compound	space group	system	theory	remark	result
film of a-Ca2La2O5 on Si	-	-	ML-r2SCAN with hybrid band edges	a learned potential made the glass; this method failed a lab check	CBO (Ca2La2O5 relative to Si) 1.47 eV
film of a-InN on GaN	-	-	ML-r2SCAN with hybrid band edges	a learned potential made the glass; this method failed a lab check	CBO (InN relative to GaN) -1.22 eV
triclinic Tl3CaBa3BO10	P1	-	ML-r2SCAN	-	heat of formation -2.12 eV atom⁻¹
orthorhombic Sr2SmSnSe5 (strontium samarium tin selenide)	Cmc2_1	-	ML-r2SCAN+rVV10	-	heat of formation -1.76 eV atom⁻¹
cubic Y2Si3O9	I2_13	N replacing O	ML-HSE06	further charges may be stable	(+/0) level relative to the valence band maximum 1.72 eV
monolayer BiOBr on Cd(0001)	-	-	ML-r2SCAN+rVV10 with HSE06 band edges	this method failed a lab check	electron barrier height -0.45 eV
Ti(0001) on TiO2(101) (rutile structure)	-	-	ML-r2SCAN+rVV10	this method failed a lab check	ideal work of separation (W_sep) 3.68 J/m²
Ta3Fe4Al	Pmma	-	ML-r2SCAN	-	plasma frequency 2.66 eV